Predictions of a model fitted to DFT for real and hypothetical materials (not simulated directly)

MnVTaO6 [Pbcn], (001) surface, from the bulk band edges; ML-HSE06; electron affinity 4.84 eV
BaAs₂O₆ [P2₁/c, monoclinic], (010) facet, from the bulk band edges; ML-r2SCAN; electron affinity 4.16 eV
AgAlTeSe [Cc, monoclinic], (111̄) facet, from the bulk band edges; ML-r2SCAN+rVV10; electron affinity 3.96 eV
FeAt₃ [R3̄, rhombohedral], (101̄4) facet, from the bulk band edges; ML-r2SCAN+U+rVV10; electron affinity 4.99 eV
Rb₂PbO₂ [P1̄, triclinic], (11̄0) facet, from the bulk band edges; ML-r2SCAN; electron affinity 0.96 eV
ordered RaZr₀.₇₅Ti₀.₂₅O₃ [I4mm, tetragonal], (110) facet, from the bulk band edges; ML-HSE06; electron affinity 2.54 eV
Sr₂HfSe₄ [Pbam, orthorhombic], (110) facet, from the bulk band edges; ML-r2SCAN+rVV10; electron affinity 2.85 eV
BeSiSb2 [I-42d], (213) surface, from the bulk band edges; ML-HSE06; electron affinity 3.87 eV
Mg₃N₂ [Ia3̄, cubic], (111) facet, from the bulk band edges; ML-HSE06; electron affinity 1.43 eV
InSeVF₆ [C2/c, monoclinic], (001) facet, from the bulk band edges; ML-HSE06; electron affinity 5.82 eV
AgSbO₃ [R3̄, rhombohedral], (0001) facet, from the bulk band edges; ML-HSE06; electron affinity 4.47 eV
Al₂S₃ [C2/m, monoclinic], (001) facet, from the bulk band edges; ML-HSE06; electron affinity 4.18 eV
RbGaO₂ [R3̄m, rhombohedral], (101̄1) facet, from the bulk band edges; ML-r2SCAN; electron affinity 0.37 eV
Ho3YO6 [R-3], (10-11) surface, from the bulk band edges; ML-r2SCAN (remark: 4f levels left out); electron affinity 0.68 eV
MgY₂O₂Se₂ [P2/m, monoclinic], (001) facet, from the bulk band edges; ML-r2SCAN+rVV10; electron affinity 3.04 eV
CsYSi₂O₆ [P6₃/mmc, hexagonal], (101̄1) facet, from the bulk band edges; ML-r2SCAN; electron affinity 0.83 eV
MgCoV2O7 [P-1], (1-10) surface, from the bulk band edges; ML-HSE06; electron affinity 4.75 eV
Na₂Tm₃AgMo₆O₂₄ [Pnma, orthorhombic], (010) facet, from the bulk band edges; ML-r2SCAN (remark: 4f levels left out); electron affinity 4.13 eV
V₃O₇F [Cmmm, orthorhombic], (100) facet, from the bulk band edges; ML-HSE06; electron affinity 6.66 eV
Ho₂OS₂ [P2₁/c, monoclinic], (102̄) facet, from the bulk band edges; ML-HSE06 (remark: 4f levels left out); electron affinity 2.58 eV
YAsS4 [I41/acd], (210) surface, from the bulk band edges; ML-HSE06; electron affinity 4.17 eV
Ag₃B₃SiSe₈ [P4̄, tetragonal], (102) facet, from the bulk band edges; ML-HSE06; electron affinity 3.38 eV
Ba₂MgUO₆ [Fm3̄m, cubic], (111) facet, from the bulk band edges; ML-HSE06; electron affinity 1.12 eV
Cd₄BeSe₅ [R3m, rhombohedral], (011̄20) facet, from the bulk band edges; ML-r2SCAN+rVV10; electron affinity 4.68 eV